# Surrogate-model predictions for possibly hypothetical materials

compound  method  remark  static dielectric constant
amorphous P67S33 oxide  ML-r²SCAN  a learned potential made the glass  5.64
a-HfNaAlOx (Hf:Na:Al = 40:32:28)  ML-r²SCAN  a learned potential made the glass  12.0
a-LaTaHfAlOx (La:Ta:Hf:Al = 31:25:23:21)  ML-r²SCAN  a learned potential made the glass  18.8
a-HfTaLaYOx (Hf:Ta:La:Y = 51:30:10:9)  ML-r²SCAN  a learned potential made the glass  19.7
a-InSiSnOx (In:Si:Sn = 39:32:29)  ML-r²SCAN  a learned potential made the glass  11.3
a-BKTeAlOx (B:K:Te:Al = 52:26:13:9)  ML-r²SCAN  a learned potential made the glass  6.55
a-GeAlOx (Ge:Al = 61:39)  ML-r²SCAN  a learned potential made the glass  7.45
a-In–Ge (18 at.% In and 82 at.% Ge)  ML-r²SCAN  a learned potential made the glass  26.2
amorphous Ge44As18Te29Se9  ML-r²SCAN  a learned potential made the glass  24.5
a-InZnAlGaOx (In:Zn:Al:Ga = 40:25:23:12)  ML-r²SCAN  a learned potential made the glass  13.0
a-Al–Si–H (36 at.% Al, 31 at.% Si and 33 at.% H, mass density 2.502 g cm⁻³)  ML-r²SCAN  a learned potential made the glass  16.1
a-AlCaHfSiOx (Al:Ca:Hf:Si = 42:25:20:13)  ML-r²SCAN  a learned potential made the glass  10.7
a-HfSiAlOx (Hf:Si:Al = 67:25:8)  ML-r²SCAN  a learned potential made the glass  13.2
a-Si-Al-Ca-O-N (cation ratio Si:Al:Ca = 60:29:11, N/(N+O) = 0.3)  ML-r²SCAN  a learned potential made the glass  7.5
a-Nb–Te–Se (27 at.% Nb, 54 at.% Te and 19 at.% Se)  ML-r²SCAN  a learned potential made the glass  21.1
a-Ga–Si–As (41 at.% Ga, 27 at.% Si and 32 at.% As)  ML-r²SCAN  a learned potential made the glass  16.5